Machine-learning estimates, not calculations

- film of hexagonal GaN (10$\bar{1}$0) on CdP$_{2}$ (100): ML-predicted r²SCAN+rVV10 ideal work of separation 1.34 J m⁻²
- film of Cu (110) on TaN (10$\bar{1}$0) [P$\bar{6}$2m]: ML-predicted r²SCAN+rVV10 ideal work of separation 3.3 J m⁻²
- film of Mn$_{2}$Au (103) on Cr$_{3}$C (011): ML-predicted r²SCAN+rVV10 ideal work of separation 3.85 J m⁻²
- Fm-3m Au(111) on P4/mbm Nb3Si2(100): ML-predicted r²SCAN+rVV10 ideal work of separation 3.24 J m⁻²
- film of tetragonal MoO$_{2}$ (100) on NiF$_{2}$ (110): ML-predicted r²SCAN+rVV10 (remark: this method failed a lab check: work of separation) ideal work of separation 1.19 J m⁻²
- film of BaTiF$_{6}$ (01$\bar{1}$2) on CaO (100): ML-predicted r²SCAN+rVV10 ideal work of separation 0.43 J m⁻²
- Ag (001)/calcium hexaboride-structured LaB$_{6}$ (111): ML-predicted r²SCAN+rVV10 (remark: this method has passed no lab check, and failed one on pairs that react) ideal work of separation 1.37 J m⁻²
- film of AlP (111)A on MgTe (10$\bar{1}$0): ML-predicted r²SCAN+rVV10 ideal work of separation 0.63 J m⁻²
- film of TaSb$_{2}$ (001) on ScTaO$_{4}$ (110): ML-predicted r²SCAN+rVV10 (remark: this method failed a lab check: work of separation) ideal work of separation 1.76 J m⁻²
- film of Ni$_{2}$B (110) on PtCoO$_{2}$ (01$\bar{1}$2): ML-predicted r²SCAN+rVV10 ideal work of separation 2.75 J m⁻²
- film of Pm (0001) on TbVO$_{4}$ (100): ML-predicted r²SCAN+rVV10 (remark: this method failed a lab check: work of separation) ideal work of separation 2.28 J m⁻²
- Ta(110) on C(001) (diamond structure): ML-predicted r²SCAN+rVV10 (remark: this method failed its lab check) ideal work of separation 4.45 J m⁻²
- film of Ti$_{2}$N (210) on Ta$_{2}$N (11$\bar{2}$$\bar{1}$): ML-predicted r²SCAN+rVV10 ideal work of separation 4.85 J m⁻²
- film of BaH$_{2}$ (001) on Rb$_{2}$P$_{3}$ (111): ML-predicted r²SCAN+rVV10 ideal work of separation 0.51 J m⁻²
- film of PtSi (011) on YIr$_{2}$ (110): ML-predicted r²SCAN+rVV10 ideal work of separation 3.91 J m⁻²
- Fm-3m LaMg3(100) on P4/mmm TiAlN2(110) [rock salt (100)]: ML-predicted r²SCAN+rVV10 ideal work of separation 1.02 J m⁻²